ML estimates for materials that may not exist (not first-principles results).

[ML-DD-RSH-CAM] HfF4 (hafnium fluoride) (P2_1/c, monoclinic), O substitutional on F (remark: further charges may be stable): transition level below conduction band (+1/0) = 7.68 eV
[ML-DD-RSH-CAM] La2Hf2O7 (Fd-3m), Nb on Hf's site (remark: further charges may be stable): transition level below conduction band (+1/0) = 2.29 eV
[ML-DD-RSH-CAM] K3Na3P2 (Fm-3m, cubic), P vacancy (remark: further charges may be stable): transition level below conduction band (+1/0) = 0.11 eV
[ML-DD-RSH-CAM] Lu2O25Si6Ti5 (P6_3mc, hexagonal), Si on the Ti site (remark: further charges may be stable): transition level below conduction band (+1/0) = 4.23 eV
[ML-HSE] CdSe5Zn4 (R3m, rhombohedral), Dy substitutional on Cd (remark: further charges may be stable; 4f levels left out): transition level below conduction band (+1/0) = 0.02 eV
[ML-r2SCAN with HSE06 band edges] S4Sc2Sr (Pnma, orthorhombic), Zr substitutional on Sc (remark: further charges may be stable): transition level below conduction band (+1/0) = 0.25 eV
[ML-r2SCAN with HSE06 band edges] CuLaO2 (R-3m, rhombohedral), Mg substitutional on Cu (remark: further charges may be stable): transition level below conduction band (+1/0) = 1.18 eV
[ML-HSE] Cd2SeTe2Zn (Cmc2_1, orthorhombic), Sm substitutional on Cd (remark: further charges may be stable; 4f levels left out): transition level below conduction band (+1/0) = 0.01 eV
[ML-HSE] CaP2 (P4_32_12, tetragonal), C substitutional on P (remark: further charges may be stable): transition level below conduction band (+1/0) = 1.31 eV
[ML-HSE] Cu5Ga2In3S13Zn3 (I-42m, tetragonal), Sn substitutional on In (remark: further charges may be stable): transition level below conduction band (+1/0) = 0.43 eV
[ML-r2SCAN+rVV10 with HSE06 band edges] BiF5 (bismuth(V) fluoride) (I4/m, tetragonal), Ni substitutional on Bi (remark: further charges may be stable): transition level below conduction band (+1/0) = 2.99 eV
[ML-DD-RSH-CAM] MgMoO4 (magnesium molybdate) (C2/m, monoclinic), O vacancy (remark: further charges may be stable): transition level below conduction band (+1/0) = 2.32 eV
[ML-DD-RSH-CAM] Ba(H2PO2)2 (barium phosphinate) (Ccce, orthorhombic), Cl substitutional on O (remark: further charges may be stable): transition level below conduction band (+1/0) = 3.79 eV
[ML-HSE] Cd2HgMgSe4 (I-42m, tetragonal), F substitutional on Se (remark: further charges may be stable): transition level below conduction band (+1/0) = 0.07 eV
[ML-HSE] Li8N2Se (I4_1md, tetragonal), P substitutional on N (remark: further charges may be stable): transition level below conduction band (+1/0) = 2.45 eV
[ML-DD-RSH-CAM] Ba3O9S2 (P2_1/m, monoclinic), F substitutional on O (remark: further charges may be stable): transition level below conduction band (+1/0) = 4.27 eV
[ML-r2SCAN with HSE06 band edges] Na3AgO2 (Ibam), N on O's site (remark: further charges may be stable): transition level below conduction band (+1/0) = 2.06 eV
[ML-r2SCAN with HSE06 band edges] BaSi2-type barium digermanide, P substitutional on Ge (remark: further charges may be stable): transition level below conduction band (+1/0) = 0.00 eV
[ML-r2SCAN with HSE06 band edges] sperrylite (platinum diarsenide), O substitutional on As (remark: further charges may be stable): transition level below conduction band (+1/0) = 0.08 eV
[ML-HSE] K2S (dipotassium monosulfide) (Fm-3m, cubic), interstitial K (remark: further charges may be stable): transition level below conduction band (+1/0) = 0.10 eV
[ML-r2SCAN+rVV10 with HSE06 band edges] AgNpP2Se6 (P-31c), P vacancy (remark: further charges may be stable): transition level below conduction band (+1/0) = 1.33 eV
[ML-HSE] 4M-yttrium selenide fluoride, Hf substitutional on Y (remark: further charges may be stable): transition level below conduction band (+1/0) = 0.56 eV
[ML-r2SCAN with HSE06 band edges] BaN2Si (Cmce, orthorhombic), La substitutional on Ba (remark: further charges may be stable): transition level below conduction band (+1/0) = 0.70 eV
[ML-r2SCAN+rVV10 with HSE06 band edges] β-zirconium nitride bromide, Se substitutional on Br (remark: further charges may be stable): transition level below conduction band (+1/0) = 1.91 eV
[ML-r2SCAN+rVV10 with HSE06 band edges] AgTeTl (Pnma, orthorhombic), Sr substitutional on Ag (remark: further charges may be stable): transition level below conduction band (+1/0) = 0.00 eV
[ML-DD-RSH-CAM] YOF (yttrium oxide fluoride) (R-3m, rhombohedral), Zr substitutional on Y (remark: further charges may be stable): transition level below conduction band (+1/0) = 1.59 eV
[ML-DD-RSH-CAM] Sr3InRhO6 (R-3c), F on O's site (remark: further charges may be stable): transition level below conduction band (+1/0) = 1.47 eV
[ML-HSE] SnGeO4 (P21/c), interstitial O (remark: further charges may be stable): transition level below conduction band (+1/0) = 2.37 eV
[ML-HSE] BaNbO6Sb (P-31c, trigonal), Br substitutional on O (remark: further charges may be stable): transition level below conduction band (+1/0) = 0.67 eV
[ML-r2SCAN+rVV10 with HSE06 band edges] CsScSe2 (I-42d, tetragonal), interstitial Cs (remark: further charges may be stable): transition level below conduction band (+1/0) = 0.31 eV
[ML-r2SCAN with HSE06 band edges] AsLaOZn (P4/nmm, tetragonal), Zr substitutional on La (remark: further charges may be stable): transition level below conduction band (+1/0) = 0.05 eV
[ML-HSE] Ag2CdSnSe2S2 (Fmm2), Sm on Cd's site (remark: further charges may be stable; 4f levels left out): transition level below conduction band (+1/0) = 0.01 eV